Approximate values from a learned model for materials that may not exist (not calculations).

formula  theory  remark  work of separation [J/m²]
PbZrO3 (001)/KAuO2 (010) interface  ML-r2SCAN+rVV10  this method failed a lab check  0.84
F-43m ZnSe(110) on P63mc CdSe(10-10)  ML-r2SCAN+rVV10  this method failed a lab check  0.34
tetragonal BaTiO3 (110)/Mo2GaC (0001) interface  ML-r2SCAN+rVV10  this method failed a lab check  2.19
hexagonal GaN (11-20)/KCl (100) interface  ML-r2SCAN+rVV10  this method failed a lab check  0.54